At the ML-DFT-r2SCAN level, amorphous 47ZnO–35WO3–18TeO2 (mol%) (remark: a learned potential made the glass) shows a DC dielectric constant of 12.8.